Output of a DFT surrogate for materials that may not exist (not simulated directly):

ML-r²SCAN run on Si (110) contacted by TiCu₂Al finished: interface energy E_int = 0.87 J m-2
ML-r²SCAN+rVV10 run on C₁₀H₆Br₂ (space group Pnma) finished: modulus of elasticity in shear = 5.5 GPa
ML-HSE06 on a learned potential's paths run on Sr₅Si₂As₆ (space group Pbam), diffusion of interstitial arsenic, path: the easiest finished: activation barrier for hopping = 0.73 eV
ML-HSE06 run on CaMgP₂S₈ (space group Pcca) finished: predicted energy band gap = 3.26 eV
ML-r²SCAN+rVV10 run on a-Ge₂₂Se₆₃Te₁₅ (remark: a learned potential made the glass) finished: per-atom formation energy = -0.11 eV atom⁻¹
ML-r²SCAN run on Li₅Ta₃Bi₂O₁₃ (space group P-1) finished: modulus of elasticity in shear = 50 GPa
ML-r²SCAN run on a-Sr₀.₅₉Si₀.₄₁OxNy (N/(N+O) = 0.25) (remark: a learned potential made the glass) finished: ΔE_form = -2.64 eV atom⁻¹
ML-r²SCAN+rVV10 run on C15 MgCu₂ (111)/ilmenite-type CaSnO₃ (0001) interface (remark: this method failed a lab check) finished: ideal work of separation (W_sep) = 1.40 J m-2